Surrogate-model predictions for known or invented materials.

According to ML-r2SCAN+rVV10 with HSE06 band edges, the TiAl(101)–SrO(001) interface has an n-type SBH of 1.0 eV.
According to ML-r2SCAN+rVV10, amorphous Si66H24O10 at 2.123 g/cm³ (remark: a learned potential made the glass) has a formation energy of -0.2 eV per atom.
According to ML-DFT (r2SCAN), monoclinic AcNi2Ge2 in C2/c has a formation energy of -0.6 eV per atom.
According to ML-r2SCAN+rVV10 with HSE06 band edges, Zn incorporated on the In sublattice in tetragonal In2GeSe in I-42d (under the most favorable growth conditions for the defect) (remark: further charges may be stable) has a defect formation energy at mid-gap of 1.0 eV.
At the ML-DFT (r2SCAN) level, orthorhombic ScCoSi3 in Cmmm (remark: without LO-TO splitting) shows a highest phonon wavenumber at q = 0 (without LO–TO splitting) of 493 cm-1.
At the ML-DD-RSH-CAM level, a S-on-Y antisite defect in trigonal Y2Sc4S9 in P-3c1 (remark: further charges may be stable) shows a trap level Et − Ev (0/-) of 1.3 eV.
At the ML-DFT (r2SCAN) level, a (01-15) slab of rhombohedral Hf4N3 in R-3m shows a work function φ of 3.1 eV.
According to ML-hybrid DFT (HSE06), monoclinic SrTe2O7 in Pm has an electronic part of the relative permittivity (εel) of 3.5.
According to ML-r2SCAN+rVV10 with HSE06 band edges, Tl(0001) on MgGa2O4(001) (spinel structure) has an n-type SBH of 1.1 eV.
At the ML model of an optimally tuned hybrid with spin-orbit coupling level, rhombohedral ordered Ba0.375Ca0.625Te in R-3m shows an estimated Eg of 2.6 eV.
According to ML-r2SCAN+rVV10, triclinic C6H12N2O2S in P-1 has an electron band mass of 5 m_0.
According to ML-r2SCAN+rVV10 with HSE06 band edges, the FeSe2(001) [Pnnm]/BN(110) [F-43m] heterointerface has a VBO (film relative to the substrate) of 1.9 eV.
According to ML-DFT (r2SCAN), non-crystalline silicon aluminum lanthanum oxide (Al/(Si+Al+La) = 0.23, La/(Si+Al+La) = 0.12) (remark: a learned potential made the glass) has a formation energy of -3.1 eV per atom.
According to ML-DFT (r2SCAN), a (001) slab of orthorhombic Mg2Rh5Sn in Pbam has a γ_surf of 1.8 J/m^2.
According to ML-r2SCAN+rVV10 with HSE06 band edges, the Ru(10-10)–single-layer arsenene interface (remark: this method failed a lab check) has an n-type SBH of 1.0 eV.
At the ML-DFT (r2SCAN) level, Zn on an amorphous Al2O3 substrate, with 7 interfacial O atoms per nm² (remark: a learned potential made the glass; this method failed a lab check) shows an effective metal work function of 4.7 eV.
According to ML-r2SCAN with HSE06 band edges, interstitial H in Sr2CuO2Br in R-3m (remark: further charges may be stable) has a trap level Et − Ev (+/0) of 2.2 eV.
According to ML-r2SCAN+rVV10, non-crystalline titanium niobium lanthanum oxide (Nb/(Ti+Nb+La) = 0.29, La/(Ti+Nb+La) = 0.17) (remark: a learned potential made the glass) has a formation energy of -3.3 eV per atom.
At the ML-DFT (r2SCAN) level, the (201) surface of BaSr3Pt8Au13 in Cm shows a work function φ of 4.2 eV.
At the ML-r2SCAN with HSE06 band edges level, a Ba self-interstitial in orthorhombic KBa2AsO in Pnma (remark: further charges may be stable) shows a trap level Et − Ev (+/0) of 1.5 eV.
At the ML-r2SCAN+rVV10 with HSE06 band edges level, the Sr(111)–α-cristobalite-type SiO2(001) interface shows an n-type SBH of 2.2 eV.
According to ML-DFT (r2SCAN), NbZn3 in contact with N-terminated diamond(111) has an interfacial energy of 4.6 J/m^2.
According to ML-r2SCAN+rVV10 with HSE06 band edges, the Au(111)–MgWO4(010) interface has an n-type SBH of 1.7 eV.
At the ML-r2SCAN+rVV10 with HSE06 band edges level, the BaSnO3(110) [Pm-3m]/TaBO4(100) [I4_1/amd] heterointerface shows a VBO (film relative to the substrate) of -0.1 eV.